Estimated by a model fitted to DFT

[ML-HSE06] α-quartz GeO2, Fe on Ge's site next to interstitial Mn: association energy for Fe_Ge(-1) + Mn_i(+1) → Fe_Ge–Mn_i(0) = 1.73 eV